Calculated results with some random noise added

At the approximate HSE06 hybrid DFT level, the Y–Mg complex (Y(Al)–Mg(Al)) in alpha-aluminum(III) oxide shows a complex binding energy (Mg(Al)[+1] + Y(Al)[+1] → (Mg(Al)-Y(Al))[+2], positive means attraction) of -0.1 eV.
According to approximate HSE06 hybrid DFT, N on O's site next to Ta on Hf's site in HfO2 (Pca21) has a complex binding energy (N(O)[0] + Ta(Hf)[+1] → (N(O)-Ta(Hf))[+1], positive means attraction) of 0.13 eV.
According to approximate HSE06 hybrid DFT, the N–Mg complex (N(B)–Mg(B)) in hexagonal boron nitride (remark: Mg_B–N_B(-2) has rearranged away from the named sites; some electrons of Mg_B–N_B(-2) may be the host's own; the host may rearrange around Mg_B–N_B(-2); the host may rearrange around N_B(-1)) has a complex binding energy (Mg(B)[−1] + N(B)[−1] → (Mg(B)-N(B))[−2], positive means attraction) of 0.4 eV.
At the approximate HSE06 hybrid DFT level, the Ti–Be complex (Ti(Al)–Be(Al)) in aluminium nitride shows a complex binding energy (Be(Al)[−1] + Ti(Al)[+1] → (Be(Al)-Ti(Al))[0], positive means attraction) of 0.9 eV.
At the approximate HSE06 hybrid DFT level, the Cl–Sn complex (Cl(i)–Sn(Si)) in elemental silicon shows a complex binding energy (neutral pair from neutral constituents, positive means attraction) of -0.21 eV.
At the approximate HSE06 hybrid DFT level, P on Si's site next to a vacancy of Si in 4H-SiC (P63mc) (remark: P_Si–v_Si can rearrange into a lower defect; v_Si(-4) may not be converged; v_Si can rearrange into a lower defect) shows a complex binding energy (E_F at the CBM, positive means attraction) of 1.59 eV.
According to approximate HSE06 hybrid DFT, B on Ga's site next to Mn on Ga's site in wurtzite GaN (P63mc) has a complex binding energy (B(Ga)[0] + Mn(Ga)[+2] → (B(Ga)-Mn(Ga))[+2], positive means attraction) of 0.79 eV.
At the approximate HSE06 hybrid DFT level, Al on La's site next to Y on La's site in hexagonal La2O3 (P-3m1) (remark: the host may rearrange around Al_La–Y_La(+1)) shows a complex binding energy (Al(La)[+1] + Y(La)[0] → (Al(La)-Y(La))[+1], positive means attraction) of 0.11 eV.